ML estimates for possibly hypothetical materials (not first-principles results).

With ML-PBEsol, we obtain for trigonal Cl2 I2 Zr3 (space group P3̄m1) a magnetization M of 0.000 μB/atom.
With ML-r2SCAN, we obtain for tetragonal Ac1 Gd1 Ge2 Ni1 (space group I4̄m2) a magnetization M of 0.968 μB/atom.
With ML-r²SCAN+rVV10, we obtain for orthorhombic As1 Au1 Se2 (space group Cmc2₁) a magnetization M of 0.000 μB/atom.
Calculations on tetragonal Co1 Ge5 U1 (space group P4/mmm) with ML-r2SCAN yield a magnetization M of 0.000 μB/atom.